Y₂Ga₃SiNi₂Ru₃ [P-3m1]
functional: ML-DFT-r2SCAN
universal anisotropy index A^U: 0.59

CuPt₃Y₄ [P4/mmm]
functional: ML-DFT-r2SCAN
universal anisotropy index A^U: 0.0279

Bi₂CoY₄ [I4/mcm]
functional: ML-DFT-r2SCAN
universal anisotropy index A^U: 0.33

Ag₂Ta₅ScY₂O₁₈ [I-4m2]
functional: ML-DFT-r2SCAN
universal anisotropy index A^U: 1.19

IrMnMg₂O₆ [R3]
functional: ML-DFT-r2SCAN
universal anisotropy index A^U: 0.195

ScNaGe₂O₆ [I4/mmm]
functional: ML-DFT-r2SCAN
universal anisotropy index A^U: 0.91

CaBe3Co2N3 [R-3m]
functional: ML-DFT-r2SCAN
universal anisotropy index A^U: 0.59

Ru₂CoAl₄MnTm₂ [Pnma]
functional: ML-DFT-r2SCAN
universal anisotropy index A^U: 0.34

ScNbTe2O8 [P21/c]
functional: ML-r2SCAN+rVV10
universal anisotropy index A^U: 1.01

Bi₃SbSe [Cmcm]
functional: ML-r2SCAN+rVV10
universal anisotropy index A^U: 2.9

AlVMgB₆ [P6₃/mmc]
functional: ML-DFT-r2SCAN
universal anisotropy index A^U: 1.41

ClRh₄B₄ [P4₂/nmc]
functional: ML-DFT-r2SCAN
universal anisotropy index A^U: 2.59

RhRuPd₄La₈Ba₈ [I-4]
functional: ML-DFT-r2SCAN
universal anisotropy index A^U: 0.37

Sc₂Zr₆La [P-62m]
functional: ML-DFT-r2SCAN
universal anisotropy index A^U: 0.118

SnHgAg₂Te₄ [I-42m]
functional: ML-r2SCAN+rVV10
universal anisotropy index A^U: 1.08

La5Cu2Ga5 [C2/m]
functional: ML-DFT-r2SCAN
universal anisotropy index A^U: 0.95

Ir₆Y₂B [Fm-3m]
functional: ML-DFT-r2SCAN
universal anisotropy index A^U: 0.064

CuNiScCa [Amm2]
functional: ML-DFT-r2SCAN
universal anisotropy index A^U: 0.51

RhY₂GeSi [C2/m]
functional: ML-DFT-r2SCAN
universal anisotropy index A^U: 0.154

Sn₇Pt₄Ba₃ [C2/m]
functional: ML-DFT-r2SCAN
universal anisotropy index A^U: 0.38

Fr4PuO5 [I4]
functional: ML-r2SCAN+U
universal anisotropy index A^U: 1.49

SnPtIr₂ [I4/mmm]
functional: ML-DFT-r2SCAN
universal anisotropy index A^U: 0.42

WGd₂O₆ [P2/c]
functional: ML-DFT-r2SCAN
universal anisotropy index A^U: 0.194

Cr₆Zr₅Sc [C2/m]
functional: ML-DFT-r2SCAN
universal anisotropy index A^U: 0.48

Ag₂Cu₃Li₂As₃O₁₂ [Pnma]
functional: ML-r2SCAN+U
universal anisotropy index A^U: 0.39

Fr₃O₃N [I4cm]
functional: ML-DFT-r2SCAN
universal anisotropy index A^U: 0.89

ReBa₂AgO₆ [Fm-3m]
functional: ML-DFT-r2SCAN
universal anisotropy index A^U: 0.91

Mg9Sc3Ga8Si16 [Pmm2]
functional: ML-DFT-r2SCAN
universal anisotropy index A^U: 0.52

Rh₄LaCa [F-43m]
functional: ML-DFT-r2SCAN
universal anisotropy index A^U: 0.255

Ag₆Ga₂₀La₅Ca₉ [C2]
functional: ML-DFT-r2SCAN
universal anisotropy index A^U: 0.139

Hf₅SbIn₃ [P6₃/mcm]
functional: ML-DFT-r2SCAN
universal anisotropy index A^U: 0.095

Fe₃K₂O₄ [C2/c]
functional: ML-r2SCAN+U
universal anisotropy index A^U: 0.80